Estimated by a model fitted to DFT

estimated r2SCAN+rVV10 gives Im-3m niobium(110)/Pnma Sr₂Sn(101) (remark: this method failed a lab check: work of separation) an ideal work of separation of 1.8 J m-2. estimated r2SCAN+rVV10 gives P6/mmm YCu₅(0001)/Im-3m lithium(111) an ideal work of separation of 2.3 J m-2. estimated r2SCAN+rVV10 gives I4₁/a barium molybdate (101)/P4/nbm BaAl₂Te₄(100) an ideal work of separation of 0.2 J m-2. estimated r2SCAN+rVV10 gives R-3m nickel bromide (0001)/P6₃mc cadmium selenide (10-10) an ideal work of separation of 0.2 J m-2. estimated r2SCAN+rVV10 predicts that P6/mmm LaCu2(0001) on Fm-3m CaTe(100) (remark: this method failed a lab check: work of separation) has an ideal work of separation of 0.9 J m-2. estimated r2SCAN+rVV10 predicts that the indium tantalate (−111)/cobalt aluminide (110) interface (remark: this method failed a lab check: a work of adhesion's change between two substrates) has an ideal work of separation of 1.5 J m-2. estimated r2SCAN+rVV10 gives P6₃/mmc titanium monoselenide (10-10)/Fm-3m holmium monosulfide (100) an ideal work of separation of 0.8 J m-2. estimated r2SCAN+rVV10 gives Immm V₃B₄(110)/Fm-3m thallium hexachloroplatinate (100) (remark: this method failed a lab check: work of separation) an ideal work of separation of 0.7 J m-2.